The (001) facet of InSc4N5 (space group I4/mmm, #139) was studied in ML-DFT (r2SCAN), where its E_surf equals 1.15 J/m2.
single-layer GaTe in contact with PtTe2 was studied in ML-r2SCAN+rVV10 with HSE06 band edges (remark: this method failed a lab check), where its electron injection barrier equals 0.79 eV.
Within ML-hybrid DFT (HSE06), a Cl_O center in Sr3SiO (space group Pnma, #62) (remark: further charges may be stable) is found to have a (+/0) defect level above the top of the valence band of 0.64 eV.
SnTaO4 (space group C2/m, #12) was studied in ML-QSGW, where its estimated energy gap equals 4.55 eV.
Within ML-r2SCAN+rVV10, Lu2RbCsGe2Te6 (space group R3m, #160) is found to have a hole mass of 0.59 m₀.
P42/mnm MgF2(100) on R-3m KPrS2(10-14) was studied in ML-r2SCAN+rVV10 with HSE06 band edges (remark: 4f levels left out), where its E_v(MgF2) - E_v(KPrS2) equals -5.10 eV.
Within ML-HSE06 + SOC, Hg0.125Zn0.375Mg0.5S0.4375Se0.5625/Al0.5625Ga0.4375As on GaP0.5Sb0.5(001) (remark: this method failed a lab check) is found to have an E_c(Al0.5625Ga0.4375As) - E_c(Hg0.125Zn0.375Mg0.5S0.4375Se0.5625) of 0.43 eV.
Within ML-r2SCAN+rVV10, monolayer WSe2 on VS2 is found to have a work of separation without relaxation of 0.35 J/m2.
Within ML-r2SCAN+rVV10, the CrCuP2Se6 bilayer (remark: this method failed a lab check) is found to have a W_sep of 0.274 J/m2.
Within ML-r2SCAN+rVV10 with HSE06 band edges, Bi2O2Se (103) contacted by CoAl (110) (remark: this method failed a lab check) is found to have an electron injection barrier of -0.44 eV.
VBrF2 (space group R-3, #148) was studied in ML-r2SCAN+U, where its formation enthalpy equals -2.45 eV per atom.
Within ML-DFT (r2SCAN), amorphous SiO2/HfO2 with an oxide layer of 75% Cs and 25% Mo (remark: a learned potential made the glass; this method failed a lab check; the HfO2 is largely crystalline) is found to have a threshold-voltage change (ΔV_TH) of -1.741 V.
Within an ML model of the study of adsorption in HSE06+D4 (starting from r2SCAN's structures), the (10-14) facet of NdFeB2O6 (space group R-3, #148) is found to have an adsorption energy E_ads of NH3 calculated using HSE06 with the D4 dispersion correction of -1.18 eV.
Within ML-r2SCAN+rVV10 with HSE06 band edges, AlN (10−10) covered by Cd (0001) is found to have an electron injection barrier of 2.79 eV.
Within ML-HSE06 + SOC, the GaAs1−xSbx (x = 0.6875)/In0.4375Al0.25Ga0.3125As0.4375Sb0.5625 heterojunction, (001) orientation, at the in-plane lattice constant of InP (remark: this method failed a lab check) is found to have an E_v(GaAs0.3125Sb0.6875) - E_v(In0.4375Al0.25Ga0.3125As0.4375Sb0.5625) of 0.09 eV.
Within ML-DFT (r2SCAN), the (22-1) surface of MgZn2S3 (space group Cc) is found to have an E_surf of 0.60 J/m2.
Within ML-r2SCAN and r2SCAN+rVV10, YLu3P4S16 (space group C2/m) is found to have a low-frequency dielectric constant of 8.1.
Within ML-r2SCAN+rVV10 with HSE06 band edges, K2PtS2 (011)/MgGeP2 (001) is found to have an E_v(K2PtS2) - E_v(MgGeP2) of -0.14 eV.
Within ML-r2SCAN+rVV10, α-cristobalite-structured SiO2 (111) covered by Ag (001) (remark: this method failed a lab check) is found to have an ideal work of separation of 0.61 J/m2.
Within ML-hybrid DFT (HSE06), a H_i center in Cr2Zn2SrBa3O12 (space group R3m, #160) (remark: further charges may be stable) is found to have a (0/−) defect level above the top of the valence band of 2.53 eV.
HgKCl3 (space group Pnnm, #58) was studied in ML-r2SCAN+rVV10, where its estimated energy gap equals 2.72 eV.
Cs2MoO4 (cesium molybdate) (space group I4/mmm, #139) was studied in ML-DFT (r2SCAN), where its low-frequency dielectric constant equals 19.8.
PbGa2Te (space group I-42d, #122) was studied in ML-r2SCAN+rVV10, where its estimated energy gap equals 0.00 eV.
Within ML-DFT (r2SCAN), the crystalline Ru3PbN4–Al2O3 interface (remark: a learned potential made the glass; this method failed a lab check) is found to have an effective work function (EWF) of 4.15 eV.